Estimates, from a fitted model

For each compound: ML-estimated band gap [eV]; ML-estimated Debye temperature [K]; ML-estimated total thermal conductivity [W m⁻¹ K⁻¹]; ML-estimated thermal expansion coefficient [ppm/K]; ML-estimated volume per atom [Å³]
GeIn4S7 (Pc) | 2.3, 235, 1.10, 11.7, 23.4
Bi2Ni2O7Pb | 1.8, 299, 1.72, 11.0, 13.15
Li0.9Zn0.19Ge1.81Ga0.1N3 | 3.7, 622, 14.3, 6.5, 11.34
O9Se2Ta2 | 4.1, 294, 2.43, 10.3, 14.54
OSi | 3.0, 518, 15.9, 9.9, 15.57
Cu2TeS3 | 1.3, 263, 1.80, 12.6, 19.85
K3SbSe11Ta2 | 1.5, 154, 0.63, 26.7, 28.5
ZnSc2S3.63Se0.37 | 2.0, 359, 2.97, 9.3, 20.8
SeO | 3.1, 189, 3.74, 32.3, 18.76
Ba2Nd2Ti2O9 | 3.6, 428, 1.72, 10.8, 14.15
Li2Ga2SiS6 | 4.1, 334, 2.55, 10.2, 20.4
Ca0.9827Eu0.7413H2.447Cl | 2.3, 340, 2.82, 19.4, 15.94
BaNaO4Ta | 4.6, 337, 1.57, 13.5, 15.13
Ca2Ge0.3Pb0.7 | 0.49, 229, 0.86, 19.2, 31.3
Ba2ZnSi1.9Sn0.1S7 (C2/c) | 3.6, 259, 1.04, 13.4, 25.2
AsCd3RbS6 | 2.5, 202, 0.73, 14.9, 25.4